Learned estimates of DFT results for materials that may not exist:

When the In0.125Al0.875As0.5P0.5–GaAsSb (Sb fraction 0.375) heterointerface on In0.5625Al0.4375As(001) is calculated with ML-HSE06 + SOC (remark: this method failed a lab check), the barrier height for holes going from the first layer to the second layer is -0.8 eV. We ran ML-HSE06 + SOC on Al0.0625Ga0.9375As/In0.1875Al0.5Ga0.3125As on Zn0.6875Mg0.3125S(001) (remark: this method failed a lab check) and found that its barrier height for holes going from the first layer to the second layer is 0.2 eV. We ran ML-r2SCAN and r2SCAN+rVV10 on monoclinic NiCr2S4 (space group C2/m) and found that its static dielectric constant ε0 is 16. When hexagonal Sr5Bi3O (space group P6_3/mcm) is calculated with ML-r2SCAN+rVV10, the formation enthalpy is -1.5 eV/atom. When PdZn in contact with GaSb(100) is calculated with ML-r2SCAN with HSE06 band edges (remark: this method failed a lab check), the n-type Schottky barrier is 0.3 eV. When ThMg2Ni9 (space group R-3m) is calculated with ML-r²SCAN, the bulk modulus is 154 GPa. When Na2BaNb2O7 (space group I4/mmm) is calculated with ML-r²SCAN, the hole effective mass is 3.0 m_0. We ran ML-HSE06 on orthorhombic MnCO3 (space group Pnma) and found that its estimated band gap is 5.4 eV. We ran ML-r²SCAN on the (30-32) surface of TiZn2 (space group P6/mmm) and found that its E_vac − EF is 4.1 eV. We ran ML-HSE06 on monoclinic Gd8Y7O24 (space group C2/c) and found that its estimated band gap is 0.3 eV. When the Al-terminated Ti2AlC(0001) (211 MAX type)/Fe(110) interface is calculated with ML-r2SCAN+rVV10 (remark: this method failed a lab check), the ideal work of separation is 3.9 J m⁻². We ran ML-r2SCAN with hybrid band edges on the a-Er0.6Ga0.4O1.5/Ge heterojunction (remark: a learned potential made the glass; this method failed a lab check; 4f levels left out) and found that its conduction-edge offset (barrier for electrons) is 1.9 eV.